Predictions of a model fitted to DFT for possibly hypothetical materials (not first-principles results)

[ML-r2SCAN+rVV10 with HSE06 band edges] CuAu(101) on rock salt-structured NaCl(110): electron barrier = 3.01 eV